Estimates, from a fitted model

# ML-estimated electron work function [electronvolts]; ML-estimated Debye temperature θ_D [kelvins]; ML-estimated coefficient of thermal conductivity [W/m·K]; ML-estimated formation enthalpy [eV per atom]
Os2CsP2: 1.29 240 10.3 -0.46
Sn0.2Pt0.8: 5.19 230 15.6 -0.34
Si2S3: 5.54 260 5.6 -0.73
ZrO1.23Se0.77: 4.75 400 5.8 -2.9
Mg(NiAs)2: 4.45 300 24.1 -0.43
Ga2YbSiGe3: 4.17 270 11.9 -0.30
Lu0.9Y0.1: 3.25 180 11.7 -0.12
Ta6Ge5: 4.53 360 8.4 -0.38
Nd0.23Sr0.77B6 [Pm-3m]: 2.60 780 18.5 -0.43
MgBa2N2 [P-3m1]: 2.37 230 1.50 -0.70
CrPSe4: 4.92 210 3.29 -0.40
SnSb2H5CBr3: 4.61 140 1.00 -0.26
Ta2Ba2O6Cl: 3.82 310 2.04 -3.2
TlBi0.28Sb0.72Te2: 4.77 160 0.78 -0.23
W0.9Au0.1: 4.62 330 28.3 0.10
SrCu2: 2.70 220 62 -0.06
Mn3C2: 4.08 600 13.4 -0.11
Fe0.98Mo0.02: 4.67 470 53 0.03
SrRuS3: 4.54 290 2.13 -1.2
Co4Ho2CeB5: 3.22 420 12.5 -0.56
MnGa5.56P0.3: 4.31 330 11.9 -0.14
La0.92Sm0.08B6.09: 2.83 720 87 -0.53
BiPSe4: 5.08 160 1.01 -0.21
Co2CsCl5: 4.53 170 0.95 -1.4